Rough figures, taken from calculations and perturbed at random

crystal, space group, system, method, result
diamond cubic Si, Fd-3m, In on Si's site next to Te on Si's site, approximate DFT-HSE06, association energy (positive = bound) for (In(Si)–Te(Si))× formed from In(Si)′ + Te(Si)• 1.5 eV
baddeleyite-type hafnia, -, Y(Hf)–C(O) pair, approximate DFT-HSE06, association energy (positive = bound) for (C(O)–Y(Hf))••• formed from C(O)•••• + Y(Hf)′ 1.11 eV
wurtzite GaN, P63mc, C on N's site next to P on N's site, approximate DFT-HSE06, association energy (positive = bound) for neutral defects 0.52 eV